Approximate values: calculated results with some random noise added.

The approximate HSE06 hybrid DFT data give the ε(0/+) − E_v for a hydrogen–calcium defect pair (H_i–Ca_La) in rhombohedral perovskite LaAlO3 as about 0.2 eV.
Note that the approximate r2SCAN meta-GGA ε(4-/2-) − E_v for Mg on Zr's site next to Sr on Zr's site in monoclinic ZrO2 (P21/c) (remark: the host may rearrange around Mg_Zr–Sr_Zr(-2)) is about 1.11 eV.
In the approximate HSE06 hybrid DFT description of a zinc–nitrogen defect pair (Zn_Al–N_O) in α-Al2O3, the ε(0/2+) − E_v is about 1.45 eV.
Question: For the oxygen self-interstitial in α-quartz SiO2, what is the ε(0/+) − E_v in approximate r2SCAN meta-GGA? Answer: 0.1 eV.
With the approximate HSE06 hybrid DFT functional, the ε(-/0) − E_v for a phosphorus–calcium defect pair (P_N–Ca_Ga) in GaN (remark: Ca_Ga–P_N can rearrange into a lower defect) works out to about 0.76 eV.
The ε(-/+) − E_v that approximate HSE06 hybrid DFT assigns to a hydrogen–carbon defect pair (H_i–C_Si) in β-Si3N4 is about 2.58 eV.
For the ε(2-/0) − E_v for Al on Zr's site next to interstitial H in monoclinic ZrO2 (P21/c), the approximate PBE0 value is 4.62 eV.
For the ε(3-/2-) − E_v for a carbon–aluminum defect pair (C_Si–Al_Si) in beta-Si3N4, the approximate HSE06 hybrid DFT value is about 4.91 eV.
